{"formula": "non-crystalline Ta₀.₄B₀.₂₃H₀.₃₇ (density 2.194 g/cm³)", "xc": "ML-r2SCAN+rVV10", "remark": "a learned potential made the glass", "Young's modulus [GPa]": 225}
{"formula": "a-Bi₀.₆₆Mg₀.₃₄", "xc": "ML-DFT-r2SCAN", "remark": "a learned potential made the glass", "mass per unit volume [g/cm^3]": 6.95}
{"formula": "NbTa₃Li₄O₁₂", "sg": "#146", "case": "magnesium-for-lithium substitution", "xc": "ML-DD-RSH-CAM", "remark": "further charges may be stable", "(+/0) charge transition level above the VBM [eV]": 5.24}
{"formula": "Ag₇CsS₄", "sg": "#1", "case": "neutral silver vacancy, Ag-rich", "xc": "ML-DFT-r2SCAN", "ΔEf [eV]": 0.42}
{"formula": "Sr2V2O7", "sg": "P-1", "xc": "ML-r2SCAN+U and HSE06", "static dielectric constant": 10.6}
{"formula": "Cs2Ce2PuS6", "sg": "C2/m", "xc": "ML-DFT-HSE06", "predicted bandgap energy [eV]": 0.38}
{"formula": "K₆Si₂O₇", "sg": "#14", "case": "hydrogen interstitial", "xc": "ML-DFT-HSE06", "remark": "further charges may be stable", "(+/0) charge transition level above the VBM [eV]": 3.52}
{"formula": "GaTh₂ (332)", "sg": "#140", "xc": "an ML model of the study of adsorption in HSE06 (starting from r2SCAN's structures)", "HSE06 adsorption energy of OH [eV]": -2.03}
{"formula": "SnZrSrO₅ (100)", "sg": "#15", "xc": "ML-DFT-r2SCAN", "ionization energy [eV]": 6.04}
{"formula": "Y2FeNiO5", "sg": "Pnma", "xc": "ML-r2SCAN+U and HSE06", "static dielectric constant": 16.7}
{"formula": "c-BN(100) on rhombohedral KErTe₂(10-14)", "xc": "ML-r2SCAN+rVV10 with HSE06 band edges", "remark": "4f levels left out", "valence band offset of BN with respect to KErTe₂ [eV]": -1.60}
{"formula": "amorphous Ta74Al26 oxide", "xc": "ML-r2SCAN+rVV10", "remark": "a learned potential made the glass", "mass per unit volume [g/cm^3]": 6.70}